The numbers that follow are not calculations or measurements: all are machine-learned estimates of what the specified method would give. Some random noise has been added.

Q: What is the estimated r2SCAN interfacial work of separation for WC-ended ζ-Fe2N-type W2C(110) coated with RuAl(110), with Ti at an areal density of 11.3 nm^-2 at the boundary (remark: not checked against measurements)? A: about 4.2 J/m2.
Estimated r2SCAN predicts the segregation energy (dopant energy at the best interface site minus that inside the semiconductor) for one Ni atom in an interstitial position at the interface that Ge(001) forms with TiCu (relaxed from COD 1524654) (remark: an idealized interface) to be about -2.61 eV.
Estimated separation energy per unit area (after relaxation, impurity kept on the side that minimizes the energy) for an interface holding O at a coverage of 0.89 ML between Ga(010) and NaF(001) (rock salt structure) (remark: not checked against measurements) (estimated r2SCAN): 0.4 J/m².
The estimated HSE06 result for the total binding energy of a vacant site bordered by one Zn and three B in substitutional positions in Ge (remark: all defects neutral) is 1.31 eV.
Evaluating the defect-pair binding energy for substitutional In on the Cu site in the first coordination shell of an extra N atom between lattice sites in cuprite Cu2O (remark: all defects neutral) with estimated HSE06 gives 1.94 eV.
Note that the estimated r2SCAN segregation energy (best interface site versus semiconductor bulk, negative values favour pile-up) for an interface between TiNi3 and Si(111) containing a single C atom replacing Si (remark: an idealized interface) is -0.59 eV.
Note that the estimated HSE06 binding energy (cost of moving the two defects far apart, all species neutral) for an interstitial Mn atom immediately neighbouring Br at a site normally held by O in hexagonal La2O3 is -0.4 eV.
In estimated HSE06, the neutral binding energy (referenced to the two isolated neutral defects, positive if pairing is favoured) associated with the 1NN complex of a single O vacancy with Cr at an interstitial site in HfO2 (Pca21) is about 1.43 eV.
[estimated HSE06] The pair dissociation energy (energy needed to split the neutral pair into isolated neutral defects) for Si occupying one La site next to one Cl atom in place of a host O atom in LaAlO3 (R-3c) is 2.2 eV.
Question: For one O atom in an interstitial position next to La substituting for Cu in Cu2O, what is the binding energy (energy released when two neutral defects form a neutral pair) in estimated HSE06? Answer: 2.3 eV.
Estimated r2SCAN | the YIn (relaxed from COD 1539397)/Ge(110) interface with a single B interstitial (remark: an idealized interface) | bulk-to-interface transfer energy (dopant energy at the best interface site minus that in the semiconductor) | -3.01 eV
The value we adopt for the estimated r2SCAN segregation energy (best interface site versus semiconductor bulk, negative values favour pile-up) of Mg occupying one Si site at the interface that Si(111) forms with Nb3Ga (remark: an idealized interface) is -3.4 eV.
For the pairwise binding energy for the Al interstitial and Zn on the Si sublattice side by side in silicon (remark: all defects neutral), the estimated HSE06 value is about 2.2 eV.
The estimated HSE06 result for the binding energy of SiGe, ordered as zinc blende (the real alloy is random) containing W substituting for Ge and a single C atom replacing Si as nearest neighbours (remark: all defects neutral) is 1.0 eV.
